tetragonal Rh2Cu (space group P4/mmm) by ML-DFT-r2SCAN → ρ0λ along the best axis 5.19 ×10⁻¹⁶ Ω m²
monoclinic Sc6IrZn5 (space group P2/m) by ML-DFT-r2SCAN → absorptive part of the interband relative permittivity at 0.75 eV 25.3
Zr2Au9Zn4 (space group P-3m1) by ML-DFT-r2SCAN → reflectivity (550 nm) 56.5 %
monoclinic Ba2Be (space group C2/m) by ML-DFT-r2SCAN → cell volume per atom 46.2 A^3/atom
Ba3Sr3Ag4 (space group Amm2), neutral Ba vacancy, Ba-rich by ML-DFT-r2SCAN → defect formation energy (no ionic relaxation) 1.77 eV
orthorhombic Mg26V5P6O36 (space group Imma) by ML-r²SCAN+U → μ_0M_s 0.008 T
tetragonal ordered Ba0.8Ca0.2O (space group I4/m), at 300 K by ML-DFT-r2SCAN → phonon frequency below which 90% of the heat is carried 264 cm^-1
HgZn4SeTe4 (space group Ama2) by ML-r²SCAN+rVV10 → mass density 6.19 g/cm³
monoclinic SrGe4O9 (space group C2), neutral Ge vacancy defect, Ge-rich by ML-DFT-r2SCAN → change in net magnetic moment 0.00 μB
orthorhombic Ca13La4Mg9Nb15Rh6 (space group Pmma) by ML-DFT-r2SCAN → absorptive part of the interband relative permittivity at 1.5 eV 25.5
IrP3 (110) [Im-3]/CoSb3 (110) [Im-3] junction by ML-r²SCAN+rVV10 → shortest film–substrate distance 2.23 Å
monoclinic Ta2Nb4In3C3 (space group C2/c) by ML-DFT-r2SCAN → ρ0λ along the best axis 13.2 ×10⁻¹⁶ Ω m²
Si0.28125Ge0.71875/Si0.4375Ge0.5625 on Si0.03125Ge0.96875(001) by ML-HSE06 with spin–orbit coupling → predicted energy gap of Si0.28125Ge0.71875 0.80 eV
tetragonal Sr2PoO (space group P4/nmm) by ML-r²SCAN shifted to the HSE06 gap with spin–orbit coupling → refractive index along the c axis at 589 nm 2.52
SrAu2Zn2 (space group P4/nmm) by ML-DFT-r2SCAN → second-order elastic constant C13 70 GPa
tetragonal PrB2Tc2 (space group P4/mbm) by ML-DFT-r2SCAN → reflectivity (633 nm) 51.4 %
AlAs/In0.1875Al0.25Ga0.5625As on InAs(001) by ML-HSE06 with spin–orbit coupling → predicted energy gap of In0.1875Al0.25Ga0.5625As 0.535 eV
monoclinic Fe2MoRuCl12 (space group C2/m) by ML-r²SCAN+U+rVV10 → bandgap calculated with spin–orbit coupling (SOC) 0.64 eV
tetragonal CsCuCoS2 (space group I-4m2) by ML-r²SCAN shifted to the HSE06 gap → n at 589 nm 2.65
tetragonal Ba2TaNi9 (space group P4/mmm) by ML-DFT-r2SCAN → E_coh 4.44 eV atom⁻¹
monoclinic K3Tl2AcO6 (space group C2/m) by ML-DFT-r2SCAN → first-order pressure coefficient of the electronic gap 40 meV/GPa
Mg3As2 (space group R-3c) by ML-r²SCAN+rVV10 → F_vib including zero-point energy at 1000 K -358 meV/atom
cubic F4YCu3O9 (space group Pm-3n) by ML-DFT-r2SCAN → second-order elastic constant C44 37.1 GPa
Pd5AuZn6 (space group Immm) by ML-DFT-r2SCAN → E_coh 3.27 eV atom⁻¹